Rough figures, taken from calculations and perturbed at random

1. α-quartz SiO2 in P3221, C on Si's site next to Sn on Si's site: approximate HSE06 (remark: the host may rearrange around C_Si–Sn_Si(-1)) ε(0/-1) referenced to the valence band edge 5.68 eV
2. β-Si3N4, first-neighbour pair formed by an interstitial H atom and the O interstitial: approximate HSE06 (remark: the host may rearrange around H_i–O_i(-1)) -1/-3 ionization level above the VBM 4.82 eV
3. HfZrO4 in Pc, substitutional strontium on the hafnium sublattice, an ordered alloy: approximate HSE06 (remark: the host may rearrange around Sr_Hf(+1)) +1/0 ionization level above the VBM 1.05 eV
4. monoclinic HfO2, Ca_Hf-Li_i pair: approximate HSE06 (remark: the host may rearrange around Ca_Hf–Li_i(+1)) E(+1/-1) − E_VBM 1.02 eV
5. α-Al2O3, Ca_Al-Ca_Al pair: approximate HSE06 (remark: the host may rearrange around Ca_Al–Ca_Al(+2); the host may rearrange around Ca_Al–Ca_Al(+1)) +2/+1 charge-state transition energy above the VBM 0.19 eV
6. zinc-blende GaAs in F-43m, one Si atom in place of a host Ga atom with Sn occupying one Ga site as its nearest neighbour: approximate HSE06 (remark: at or just beyond a band edge in HSE06) +2/+1 charge-state transition energy above the VBM 1.43 eV
7. h-BN in P63/mmc, Si on the B sublattice adjacent to one Mg atom in place of a host B atom: approximate HSE06 (remark: the host may rearrange around Mg_B–Si_B(-1); the host may rearrange around Mg_B–Si_B(-2)) ε(-1/-2) above the valence band maximum 3.63 eV
8. Si-I, Zn_Si substitutional defect paired with substitutional Bi on the Si site at nearest-neighbour distance: approximate HSE06 0/-1 charge-state transition energy above the VBM 0.26 eV
9. 4H-SiC in P63mc, B in place of one C atom: approximate HSE06 0/-1 charge-state transition energy above the VBM 0.65 eV
10. β-Ga2O3, N on O's site next to a vacancy of O: approximate HSE06 transition level above valence band (+1/-1) 3.18 eV
11. bixbyite In2O3 in Ia-3, complex of C substituting for O and a Ti atom occupying an In site: approximate HSE06 (remark: C_O–Ti_In(+7) has rearranged away from the named sites; the host may rearrange around C_O–Ti_In(+7); C_O–Ti_In(+7) may not be converged; the host may rearrange around C_O–Ti_In(+5); C_O–Ti_In(+5) may not be converged) thermodynamic charge transition level (+7/+5) from the valence band 1.38 eV
12. monoclinic ZrO2, La_Zr-V_O pair: approximate HSE06 ε(0/-1) above the valence band maximum 4.41 eV